Neural-network predictions for real and hypothetical materials (not first-principles results):

Calculations on rhombohedral Pd2Pt2Mg7 [R-3, no. 148] with ML-r²SCAN yield an estimated band gap of 0.00 eV.